# Approximate values from a learned model for materials that may not exist (not calculations)

At the ML-r²SCAN level, the (001) surface of ZnPd3Hg5 (Aem2) shows a surface energy of 0.51 J/m2.
According to ML-r2SCAN+U+rVV10, CsRb3U2I2Br10 (Cm) has a hole mass of 12.8 m_e.